Machine-learning estimates, not calculations

crystal, space group, system, functional, remark, result
monoclinic HfO2, P21/c, Ta_Hf-Na_i pair, ML-predicted HSE06, shallow levels aren't counted, ε(+1/0) above the valence band maximum 4.81 eV
wurtzite GaN, -, interstitial F next to interstitial N, surrogate HSE06, shallow levels aren't counted, transition level above valence band (-1/-2) 3.03 eV
α-Al2O3, -, Cu atom occupying an Al site next to a missing Al atom, ML-HSE06, -, complex binding energy for total charge 0 0.84 eV
wurtzite AlN, -, Sn substituting for Al in the first coordination shell of one Ga atom in place of a host Al atom, surrogate HSE06, -, pair binding energy (Ga_Al(0) + Sn_Al(-1) → Ga_Al–Sn_Al(-1)) 0.06 eV
AlAs, F-43m, "S(i)(-2), zinc-blende", ML-r2SCAN, -, energy barrier for diffusion (excluding formation) 1.25 eV
monoclinic ZrO2, P21/c, La on Zr's site next to interstitial Fe, ML-predicted HSE06, shallow levels aren't counted, transition level above valence band (+2/+1) 1.85 eV
4H-SiC, P63mc, nearest-neighbour pair of one S atom in place of a host C atom and S at a site normally held by Si, estimated HSE06, shallow levels aren't counted, +1/0 thermodynamic level (from VBM) 2.63 eV
monoclinic Ga2O3, -, complex of the Fe_Ga substitutional defect and one Ti atom in place of a host Ga atom at nearest-neighbour separation, ML-estimated HSE06, -, pair binding energy (Fe_Ga(+1) + Ti_Ga(+1) → Fe_Ga–Ti_Ga(+2)) -0.23 eV
zinc-blende GaAs, -, interstitial H next to interstitial Na, ML-estimated HSE06, -, "complex binding energy, H_i(+1) + Na_i(+1) → H_i–Na_i(+2) -0.22 eV"
sinoite (Si2N2O), -, substitutional Mn on the Si site with As at a site normally held by N as its nearest neighbour, estimated HSE06, shallow levels aren't counted, transition level above valence band (0/-1) 2.93 eV
bixbyite In2O3, -, nearest-neighbor pair of interstitial Cu and a V_O vacancy, surrogate HSE06, -, binding energy with the Fermi level at the host's own trapped hole's level -1.32 eV
diamond cubic Si, Fd-3m, Ge_Si-I_Si complex, surrogate HSE06, -, binding energy (positive if they attract) (between neutral defects) 0.11 eV